Please note that all values here are machine-learned estimates of the indicated method's results, not actual calculations or measurements. Some random noise has been added.

Density functional theory with estimated HSE06 puts the binding energy (cost of moving the two defects far apart, all species neutral) for the Sc_Si substitutional defect as a nearest neighbour of the S interstitial in SiGe, ordered as zinc blende (the real alloy is random) at 1.7 eV.
For the nearest-neighbour pair of the Ba_Ga substitutional defect and one Mn atom in an interstitial position in zinc-blende GaP, we find the estimated HSE06 pair binding energy (neutral charge states, negative if unbound) to be 2.5 eV.
For a system consisting of Er5Si3 on Si(001) with an extra Ag atom between lattice sites at the interface (remark: an idealized interface), the estimated r2SCAN bulk-to-interface transfer energy (dopant energy at the best interface site minus that in the semiconductor) is -2.6 eV.
Estimated HSE06 predicts the pair binding energy for the 1NN complex of interstitial Zr with Ti at an interstitial site in WSe2 (P63/mmc) (remark: all defects neutral) to be about 1.1 eV.
The estimated r2SCAN number for the segregation energy (negative when the best interface site is more stable than a site inside the semiconductor) of substitutional Mg on the Si site at the interface between amorphous Y2Zr2O7 and Si3Ge(001) (remark: an idealized interface; a learned potential made the glass) is about -1.77 eV.
With exchange and correlation described by estimated r2SCAN, the solute segregation energy (energy with the dopant at its preferred interface site less that with it in the semiconductor) for Al at a site normally held by Si at the Zr (hcp)/Si(111) interface (remark: an idealized interface) is -1.4 eV.
Using estimated r2SCAN, we find that the interfacial segregation energy (energy at the preferred interface site, taking the semiconductor interior as zero) for an interstitial Ta atom sitting between the PdGe (MnP type) film and the Ge(111) surface (remark: an idealized interface) is -2.4 eV.
The pair stabilization energy (energy saved by combining two neutral defects into a neutral complex) for a single Pt interstitial paired with a single Ag interstitial at nearest-neighbour distance in CdTe (F-43m), according to estimated HSE06, is about 1.0 eV.
Within estimated r2SCAN+rVV10, the work of separation (relaxed separated slabs minus the joined interface, per unit area, with the impurity on its preferred side) for NiAl(110) bonded to Mo5Si3(101) (W5Si3 structure) with F at 7.7 atoms per nm² in between (remark: this method has passed no lab check, and failed one on pairs that react) comes to 0.96 J/m².
For the vacancy-dopant cluster TeNV in Ge (Fd-3m), estimated HSE06 gives the total binding energy (fully separated minus clustered, neutral charge states throughout) as 4.2 eV.
The short answer is that the estimated r2SCAN work of separation for Rh(111) on rutile-type TiO2(101) with 3.0e14 Mg atoms per square centimetre between them (remark: not checked against measurements) is about 0.97 J/m².
The estimated r2SCAN work of separation after relaxation for Rh(001) bonded to rutile-type TiO2(110) with Zr at a coverage of 0.18 ML in between (remark: not checked against measurements) is 1.4 J/m2.
Estimated HSE06 predicts the neutral binding energy (referenced to the two isolated neutral defects, positive if pairing is favoured) for the nearest-neighbour pair of the S-on-O substitution and a single Pt interstitial in α-Al2O3 to be 1.1 eV.
At the estimated HSE06 level, the pair binding energy (neutral charge states, negative if unbound) for the nearest-neighbour pair of Ta occupying one Si site and the Li_i defect in silicon is 1.0 eV.
